Estimates, from a fitted model

For each compound: ML-estimated highest phonon frequency [cm⁻¹]; ML-estimated Debye characteristic temperature [kelvins]
Ni3O4 is 620 524
Cu$_{2}$CrFeO$_{6}$ is 860 369
AgTe$_{2}$Cl is 200 139
monoclinic Ba$_{2}$Mg$_{3}$H$_{10}$ (C2/m) is 1400 399
Sc2SO6 (P321) is 1200 532
LaZn1.94Ag0.06 is 170 226
Gd$_{0.85}$Eu$_{0.15}$H$_{3}$O$_{3}$ is 3400 381
KFeAs is 290 242
Na$_{0.1}$CoAg$_{0.9}$O$_{2.058}$ is 660 348
La$_{0.83}$Eu$_{0.17}$Al$_{6}$ is 380 402
ordered Cs$_{0.5}$Rb$_{0.5}$I is 75 116
ZrGa$_{12}$ is 230 269
CaMo6Se8 is 310 238
Mg$_{2}$As$_{1.8}$P$_{0.2}$S$_{7}$ is 510 269
V2Sn0.95Ge0.05O7 (Pa-3) is 1000 381
hexagonal FeMoAs$_{2}$ (P6$_{3}$/mmc) is 310 375
triclinic Sb$_{2}$W$_{0.75}$Mo$_{0.25}$O$_{6}$ (P$\bar{1}$) is 920 313
Ce$_{2}$Fe$_{2}$I is 250 186
CsAgN$_{2}$ is 1500 154
LaP$_{2}$Pt is 360 300
Pb₂CoMoO₆ (lead cobalt molybdenum oxide) is 800 265
PdF is 390 249
La2Li0.41Cu0.59O4 is 660 394
Pd$_{6}$H$_{2}$P$_{4}$O$_{17}$ is 1900 302